Compound; Space group; Theory; Predicted VBM–CBM gap [eV]
Y2SbO2; I4/mmm, No. 139; ML-r2SCAN; 0.00